{"compound": "Pm-3m Pd3Sn(110) on P42/mnm TiO2(100)", "method": "ML-r2SCAN+rVV10", "remark": "this method failed a lab check", "W_sep [J/m^2]": 0.95}
{"compound": "tetraindium triselenide (100) [Pnnm] on a germanium (100) [Fd-3m] substrate", "method": "ML-r2SCAN+rVV10", "remark": "this method failed a lab check", "W_sep [J/m^2]": 1.11}
{"compound": "calcium iodide (0001) [P-3m1] on a LiGa (111) [Fd-3m] substrate", "method": "ML-r2SCAN+rVV10", "remark": "this method failed a lab check", "W_sep [J/m^2]": 0.24}
{"compound": "praseodymium dihydride (111) [Fm-3m] on a Ba5Ta4O15 (0001) [P-3m1] substrate", "method": "ML-r2SCAN+rVV10", "remark": "this method failed a lab check", "W_sep [J/m^2]": 0.75}
{"compound": "titanium diantimonide (112) [I4/mcm] on a CuBSe2 (110) [I-42d] substrate", "method": "ML-r2SCAN+rVV10", "remark": "this method failed a lab check", "W_sep [J/m^2]": 0.76}
{"compound": "tin (110) [I41/amd] on an aluminum arsenide (110) [F-43m] substrate", "method": "ML-r2SCAN+rVV10", "remark": "this method failed a lab check", "W_sep [J/m^2]": 0.88}
{"compound": "Ti2GaC (0001) [P63/mmc] on a rubidium tetrafluoroaluminate (001) [P4/mbm] substrate", "method": "ML-r2SCAN+rVV10", "remark": "this method failed a lab check", "W_sep [J/m^2]": 0.12}
{"compound": "cesium (110) [Im-3m] on a LaNi2 (100) [Fd-3m] substrate", "method": "ML-r2SCAN+rVV10", "remark": "this method failed a lab check", "W_sep [J/m^2]": 0.66}
{"compound": "alumina (100) [C2/m] on a magnesium indium sulfide (100) [Fd-3m] substrate", "method": "ML-r2SCAN+rVV10", "remark": "this method failed a lab check", "W_sep [J/m^2]": 0.32}
{"compound": "calcium orthostannate (010) [Pbam] on a strontium oxide (100) [Fm-3m] substrate", "method": "ML-r2SCAN+rVV10", "remark": "this method failed a lab check", "W_sep [J/m^2]": 1.22}
{"compound": "copper aluminum disulfide (101) [I-42d] on a Pd3Sn (110) [Pm-3m] substrate", "method": "ML-r2SCAN+rVV10", "remark": "this method failed a lab check", "W_sep [J/m^2]": 1.72}
{"compound": "palladium (110) [Fm-3m] on a silicon triboride (110) [Imma] substrate", "method": "ML-r2SCAN+rVV10", "remark": "this method failed a lab check", "W_sep [J/m^2]": 4.00}
{"compound": "molybdenum mononitride (11-20) [P63mc] on a zinc sulfide (0001)A [P63mc] [4H polytype] substrate", "method": "ML-r2SCAN+rVV10", "remark": "this method failed a lab check", "W_sep [J/m^2]": 1.73}
{"compound": "SrHg (110) [Pm-3m] on a CaTi2O4 (010) [Cmcm] substrate, fit 3", "method": "ML-r2SCAN+rVV10", "remark": "this method failed a lab check", "W_sep [J/m^2]": 1.48}
{"compound": "zirconium disulfide (0001) [P-3m1] on a thulium oxysulfide (0001) [P-3m1] substrate", "method": "ML-r2SCAN+rVV10", "remark": "this method failed a lab check", "W_sep [J/m^2]": 0.39}
{"compound": "bismuth vanadate (11-1) [C2/c] on a RbLuO2 (10-14) [R-3m] substrate", "method": "ML-r2SCAN+rVV10", "remark": "this method failed a lab check", "W_sep [J/m^2]": 0.97}
{"compound": "indium monotelluride (111) [Fm-3m] on a strontium stannate (001) [Pnma] substrate", "method": "ML-r2SCAN+rVV10", "remark": "this method failed a lab check", "W_sep [J/m^2]": 0.89}
{"compound": "Im-3m W(110) on Cc Cu2GeSe3(010)", "method": "ML-r2SCAN+rVV10", "remark": "this method failed a lab check", "W_sep [J/m^2]": 2.87}
{"compound": "Cmce BaB2Se6(001) on I-42d CuGaS2(101)", "method": "ML-r2SCAN+rVV10", "remark": "this method failed a lab check", "W_sep [J/m^2]": 0.36}
{"compound": "F-43m CuCl(110) on Pbca HfO2(010)", "method": "ML-r2SCAN+rVV10", "remark": "this method failed a lab check", "W_sep [J/m^2]": 0.92}
{"compound": "MgAl2Se4 (0001) [R-3m] on a RbHoO2 (0001) [R-3m] substrate", "method": "ML-r2SCAN+rVV10", "remark": "this method failed a lab check", "W_sep [J/m^2]": 0.19}
{"compound": "Cmce CoGe2(201) on P21/c La2SiO5(010)", "method": "ML-r2SCAN+rVV10", "remark": "this method failed a lab check", "W_sep [J/m^2]": 0.83}
{"compound": "magnesium titanate (0001) [R-3] on a LaRu2 (110) [Fd-3m] substrate, fit 2", "method": "ML-r2SCAN+rVV10", "remark": "this method failed a lab check", "W_sep [J/m^2]": 2.14}
{"compound": "strontium carbonate (101) [Pnma] on a molybdenum disulfide (0001) [R3m] substrate", "method": "ML-r2SCAN+rVV10", "remark": "this method failed a lab check", "W_sep [J/m^2]": 0.30}
{"compound": "divanadium carbide (010) [Pbcn] on a mercuric fluoride (100) [Fm-3m] substrate, fit 4", "method": "ML-r2SCAN+rVV10", "remark": "this method failed a lab check", "W_sep [J/m^2]": 4.94}
{"compound": "potassium hexafluorosilicate (110) [Fm-3m] on a calcium metaniobate (010) [Pbcn] substrate", "method": "ML-r2SCAN+rVV10", "remark": "this method failed a lab check", "W_sep [J/m^2]": 0.53}
{"compound": "Fm-3m Co2MnSi(110) on P42/mnm ZnF2(101)", "method": "ML-r2SCAN+rVV10", "remark": "this method failed a lab check", "W_sep [J/m^2]": 1.01}
{"compound": "iron diselenide (101) [Pnnm] on an Ag3Sn (100) [Pmmn] substrate", "method": "ML-r2SCAN+rVV10", "remark": "this method failed a lab check", "W_sep [J/m^2]": 1.11}
{"compound": "Ba2PCl (0001) [R-3m] on a PtSn2 (111) [Fm-3m] substrate", "method": "ML-r2SCAN+rVV10", "remark": "this method failed a lab check", "W_sep [J/m^2]": 0.45}
{"compound": "calcium sulfide (100) [Fm-3m] on a potassium hexachloroplatinate (100) [Fm-3m] substrate", "method": "ML-r2SCAN+rVV10", "remark": "this method failed a lab check", "W_sep [J/m^2]": 0.20}
{"compound": "Ti3AlC (100) [Pm-3m] on a CdZnTe2 (100) [P-4m2] [zincblende (110)] substrate", "method": "ML-r2SCAN+rVV10", "remark": "this method failed a lab check", "W_sep [J/m^2]": 1.40}
{"compound": "FeNi3 (100) [Pm-3m] on a tetraindium tritelluride (010) [Pnnm] substrate", "method": "ML-r2SCAN+rVV10", "remark": "this method failed a lab check", "W_sep [J/m^2]": 1.93}